ML estimates for materials that may not exist (not simulated directly)

amorphous Ge30S62Te8 / ML-r2SCAN+rVV10 (remark: a learned potential made the glass) / ΔEf: -0.22 eV atom⁻¹
amorphous Ta60Ge25Pb11Ti4 oxide / ML-r2SCAN+rVV10 (remark: a learned potential made the glass) / ΔEf: -2.62 eV atom⁻¹
glassy SnO2–SiO2–ZnO–In2O3 (52.1 mol% SnO2, 33.3 mol% SiO2, 10.4 mol% ZnO, 4.2 mol% In2O3) / ML-r2SCAN+rVV10 (remark: a learned potential made the glass) / ΔEf: -2.10 eV atom⁻¹
glassy HfO2–La2O3–Lu2O3 (79.5 mol% HfO2, 12 mol% La2O3, 8.4 mol% Lu2O3) / ML-r2SCAN+rVV10 (remark: a learned potential made the glass) / ΔEf: -3.77 eV atom⁻¹
glassy Si12Sb27Se8S53 (at.%) / ML-r2SCAN+rVV10 (remark: a learned potential made the glass) / ΔEf: -0.34 eV atom⁻¹
glassy TiO2–Nb2O5 (78.8 mol% TiO2, 21.2 mol% Nb2O5) / ML-r2SCAN+rVV10 (remark: a learned potential made the glass) / ΔEf: -3.12 eV atom⁻¹
glassy SiO2–Y2O3–HfO2 (83.5 mol% SiO2, 9.9 mol% Y2O3, 6.6 mol% HfO2) / ML-r2SCAN+rVV10 (remark: a learned potential made the glass) / ΔEf: -3.16 eV atom⁻¹
amorphous Mg81Ga19 oxide / ML-r2SCAN+rVV10 (remark: a learned potential made the glass) / ΔEf: -2.65 eV atom⁻¹
glassy ZrO2–Ta2O5 (90.1 mol% ZrO2, 9.9 mol% Ta2O5) / ML-r2SCAN+rVV10 (remark: a learned potential made the glass) / ΔEf: -3.54 eV atom⁻¹
glassy B77H23 (ρ = 1.964 g/cm³) / ML-r2SCAN+rVV10 (remark: a learned potential made the glass) / ΔEf: 0.14 eV atom⁻¹
glassy Ge35Sb31Te34 (at.%) / ML-r2SCAN+rVV10 (remark: a learned potential made the glass) / ΔEf: 0.10 eV atom⁻¹
amorphous Zr48Mo25Ta18S9 oxide / ML-r2SCAN+rVV10 (remark: a learned potential made the glass) / ΔEf: -3.01 eV atom⁻¹